Calculated results with some random noise added

| Formula | Symmetry | System | Functional | Remark | Result |
|---|---|---|---|---|---|
| SiO2 | P3221 | S migration by the vacancy mechanism, α-quartz, on O's site, paired with a vacancy of O, charge 0 | approximate HSE06 | At the highest saddle the closed shell isn't the lowest electronic state | rate-limiting migration barrier (along [0 0 1]) 5.76 eV |
| HfSiO4 | I41/amd | Au migration by the interstitial mechanism, zircon-type, charge +1 | approximate r2SCAN | - | migration energy (along [0 0 1]) 0.21 eV |
| Al2O3 | R-3c | Co in interstitial configuration with charge +3, corundum | approximate r2SCAN | At the highest saddle the closed shell isn't the lowest electronic state; If the spin changes on the way, to 4 unpaired electrons, the barrier in r2SCAN in the smaller cell could be as low as 4.15 eV; If the spin changes on the way, to 2 unpaired electrons, the barrier in r2SCAN could be as low as 3.87 eV; If the spin changes on the way, to 2 unpaired electrons, the barrier in HSE06 could be as low as 3.60 eV | migration barrier (along [0 0 1]) 4.9 eV |
| bulk 2H-MoS2 | - | O_S-V_S pair in the 0 charge state | approximate HSE06 | At the highest saddle the closed shell isn't the lowest electronic state; If the spin changes on the way, to 2 unpaired electrons, the barrier in r2SCAN could be as low as 2.74 eV; If the spin changes on the way, to 2 unpaired electrons, the barrier in HSE06 could be as low as 2.54 eV | activation energy for migration (within the (0 0 1) plane) 3.13 eV |